{"formula": "amorphous SiO2/B2O3-doped HfO2 (9.2 mol% SiO2 and 2.6 mol% B2O3)", "xc": "ML-r2SCAN+rVV10", "remark": "a learned potential made the glass", "Young's modulus [GPa]": 139}
{"formula": "a-Fe57B23P20", "xc": "ML-r²SCAN", "remark": "a learned potential made the glass; the modulus is about 15% above a fully relaxed glass's", "Young's modulus [GPa]": 178}
{"formula": "amorphous SrO/SiO2-doped HfO2 (12 mol% SrO and 12 mol% SiO2)", "xc": "ML-r2SCAN+rVV10", "remark": "a learned potential made the glass", "Young's modulus [GPa]": 121}
{"formula": "a-Ta69O16H15 (2.176 g/cc)", "xc": "ML-r2SCAN+rVV10", "remark": "a learned potential made the glass", "Young's modulus [GPa]": 173}
{"formula": "amorphous Ta oxynitride with 20% N", "xc": "ML-r2SCAN+rVV10", "remark": "a learned potential made the glass", "Young's modulus [GPa]": 115}
{"formula": "amorphous N53Si47 at 2.895 g/cm³", "xc": "ML-r2SCAN+rVV10", "remark": "a learned potential made the glass", "Young's modulus [GPa]": 243}
{"formula": "a-TiO2-HfO2 (30 mol% HfO2, balance TiO2)", "xc": "ML-r2SCAN+rVV10", "remark": "a learned potential made the glass", "Young's modulus [GPa]": 131}
{"formula": "a-Hf69Se25Sb6", "xc": "ML-r2SCAN+rVV10", "remark": "a learned potential made the glass", "Young's modulus [GPa]": 96}
{"formula": "a-SiO2-BaO-HfO2-ZrO2 (23 mol% BaO, 16 mol% HfO2 and 5 mol% ZrO2, balance SiO2)", "xc": "ML-r2SCAN+rVV10", "remark": "a learned potential made the glass", "Young's modulus [GPa]": 66}
{"formula": "amorphous Sn19C27H42O12 at 1.880 g/cm³", "xc": "ML-r2SCAN+rVV10", "remark": "a learned potential made the glass", "Young's modulus [GPa]": 59}
{"formula": "a-Ca0.87Mg0.13O0.79N0.14", "xc": "ML-r2SCAN+rVV10", "remark": "a learned potential made the glass", "Young's modulus [GPa]": 70}
{"formula": "a-Sc2O3-La2O3-SrO-Nb2O5 (29.8 mol% La2O3, 24.6 mol% SrO and 5.3 mol% Nb2O5, balance Sc2O3)", "xc": "ML-r2SCAN+rVV10", "remark": "a learned potential made the glass", "Young's modulus [GPa]": 95}
{"formula": "a-Nb2O5-TiO2-ZrO2 (31.6 mol% Nb2O5 and 7.9 mol% ZrO2, balance TiO2)", "xc": "ML-r2SCAN+rVV10", "remark": "a learned potential made the glass", "Young's modulus [GPa]": 94}
{"formula": "a-Ge57Se38Nb5", "xc": "ML-r2SCAN+rVV10", "remark": "a learned potential made the glass", "Young's modulus [GPa]": 45}
{"formula": "amorphous Ge42As4Se54", "xc": "ML-r2SCAN+rVV10", "remark": "a learned potential made the glass", "Young's modulus [GPa]": 25}
{"formula": "a-O58N29Si13 (2.412 g/cc)", "xc": "ML-r2SCAN+rVV10", "remark": "a learned potential made the glass", "Young's modulus [GPa]": 96}